Hi all, just a reminder that the ML-estimated bulk modulus of Cr1.9Ga0.1O3 is 237 gigapascals.